## amorphous 25.7Nb2O5–44.7HfO2–23.7SiO2–5.9Al2O3 (mol%)
ML-r2SCAN+rVV10 results
remark: a learned potential made the glass
density: 5.41 g/cm³

## ordered Mg0.2Zn0.8S [#14]
ML-r²SCAN results
hole mass: 1.16 m_e

## (110) Sc2OsRh surface [#225]
ML-GGA-PBEsol results
work function: 4.18 eV

## CsZr5N6 [#164]
ML-r2SCAN+rVV10 results
bulk modulus: 178 GPa

## SiGe3 covered by amorphous Ta0.8Hf0.2O2.4
ML-r2SCAN with hybrid band edges results
remark: a learned potential made the glass; this method failed a lab check
electron barrier: 1.36 eV

## NaGeB3 [#58], H interstitial
ML-r2SCAN with HSE06 band edges results
remark: further charges may be stable
transition level above valence band (+1/0): 1.72 eV

## Mg2HfO4 [#91]
ML-r²SCAN results
electronic permittivity: 3.34

## amorphous 53Sc2O3–47Al2O3 (mol%)
ML-r2SCAN with HSE06's shift results
remark: a learned potential made the glass; this method failed a lab check
estimated Tauc gap: 5.68 eV

## (01-15) MgTi5C3 surface [#166]
ML-RPBE results
adsorption energy of H by RPBE: -1.13 eV

## ZrIr3/Si (111) contact, with interfacial Se
ML-r2SCAN with HSE06 band edges results
remark: this method failed a lab check
electron barrier: 0.47 eV

## (11-21) Nb4VCr3Si4 surface [#189]
ML-r²SCAN results
work function: 4.33 eV

## cubic InP (110)/orthorhombic Ag2BaSnSe4 (100) junction, lattice match 2
ML-r2SCAN+rVV10 results
remark: this method failed a lab check
work of separation: 0.70 J/m²